P-3m1 MgBr2(0001) on P-4m2 AlInAs2(100) [zincblende (110)]; ML-r²SCAN+rVV10 with HSE06 band edges; valence offset (film less substrate) -2.76 eV
Fr8Cu3Pd9Se16 (Fmmm), temperature: 300; ML-r²SCAN+rVV10; mean lattice thermal conductivity with one isotope of each element at 300 K by the Boltzmann equation in r2SCAN 0.75 W/(m K)
glassy Hf$_{0.48}$Sc$_{0.22}$Zr$_{0.18}$Ta$_{0.12}$O$_{1.95}$; ML-r²SCAN+rVV10 (remark: a learned potential made the glass); Young's modulus 139 GPa
Sr$_3$IrN$_3$ (P6$_3$/m), (10$\bar{1}$0) slab; ML-r²SCAN+rVV10; work function 2.59 eV
LaSc5Ag4 (P4/mmm), neutral Ag vacancy, Ag-rich; ML-r2SCAN meta-GGA; formation energy 1.35 eV
amorphous Ge89Ta11 oxide; ML-HSE06 hybrid DFT (remark: a learned potential made the glass); predicted gap with tail states 4.90 eV
Mg$_2$Y contact to ZnO(0001); ML-r2SCAN meta-GGA; interface energy -7.08 J/m²
amorphous Nb22.4Ga6.8La1.9O68.9; ML-r2SCAN meta-GGA (remark: a learned potential made the glass); static dielectric constant 19.3
Nb$_4$Fe$_9$Cu$_3$ (P3m1), Fe$_{i}$ diffusion, path: the easiest; ML-r²SCAN on a learned potential's paths; migration barrier 0.58 eV
Hf$_6$MnP$_2$ (R$\bar{3}$m); ML-HSE06 with spin-orbit coupling; predicted band gap 0.00 eV
LaScGa$_6$ (P4/mmm), neutral missing Sc atom (V$_{Sc}$), Sc-rich; ML-r2SCAN meta-GGA; formation energy 2.37 eV
HfMn$_7$Ru$_3$C$_2$ (Amm2); ML-r2SCAN meta-GGA; plasma frequency 1.78 eV